Learned estimates of DFT results.

CaPd₆Zr in #123 by ML-r²SCAN → plasma frequency 4.02 eV
HfFeAl in Amm2 by ML-r²SCAN → plasma frequency 2.10 eV
Al₄Sb₃Sn₂Ti₁₈ in #166 by ML-r²SCAN → plasma frequency 1.54 eV
Fe₄Ge in #87 by ML-r²SCAN → plasma frequency 5.73 eV
Rh₄SeZn₃ in #166 by ML-r²SCAN → plasma frequency 3.54 eV
Zr5Co2Ge in I4/mcm by ML-r²SCAN → plasma frequency 2.08 eV
PdPt₁₂RhTa₂ in #123 by ML-r²SCAN → plasma frequency 3.73 eV
Eu3Hf3Sb4 in Immm by ML-r²SCAN → plasma frequency 1.78 eV
BCaFe₄ in #191 by ML-r²SCAN → plasma frequency 3.27 eV
NiZnZr in #189 by ML-r²SCAN → plasma frequency 3.61 eV
Al₃₂Fe₁₅ in #123 by ML-r²SCAN → plasma frequency 1.47 eV
MgRuSc₄Si₂ in #166 by ML-r²SCAN → plasma frequency 2.66 eV
Ag₂Ca₅In₈La₂Zn₂ in #2 by ML-r²SCAN → plasma frequency 2.68 eV
Co₂MoRuSnTa₂Zn in #8 by ML-r²SCAN → plasma frequency 1.59 eV
TaNiN in Pnma by ML-r²SCAN → plasma frequency 1.78 eV
Ca₂MoV in #26 by ML-r²SCAN → plasma frequency 2.32 eV
AgPd₆Te in #225 by ML-r²SCAN → plasma frequency 3.47 eV
Hf₅Rh₂Sn₄ in #55 by ML-r²SCAN → plasma frequency 2.77 eV
AtF2Zn3 in P-3m1 by ML-r2SCAN+rVV10, from the Fermi surface → mean plasma frequency 3.79 eV
C₃Hf₂Sn in #157 by ML-r²SCAN → plasma frequency 3.43 eV
La₄Pt₉Si₃Y₂ in #13 by ML-r²SCAN → plasma frequency 2.46 eV
AgDySn in #216 by ML-r²SCAN → plasma frequency 1.17 eV
Co₈Cu₃Fe₃Mo₂ in #17 by ML-r²SCAN → plasma frequency 3.30 eV
Ag₆La₃Si₆Sn in #129 by ML-r²SCAN → plasma frequency 3.62 eV
AuCu₂Ga in #59 by ML-r²SCAN → plasma frequency 7.68 eV
Hf₈Ir₄Ru₃Ti in #225 by ML-r²SCAN → plasma frequency 3.53 eV
AlHfScZn in #99 by ML-r²SCAN → plasma frequency 2.75 eV
CrFePd4 in P4/mmm by ML-r²SCAN → plasma frequency 4.48 eV
Ga3Sn in P-4c2 by ML-r²SCAN → plasma frequency 7.96 eV
SnZn₂Zr₂ in #127 by ML-r²SCAN → plasma frequency 2.22 eV
Fe₂Ni₃ in #166 by ML-r²SCAN → plasma frequency 6.82 eV
BiCr₄Se₈Sn in #160 by ML-r2SCAN+rVV10 → plasma frequency 1.34 eV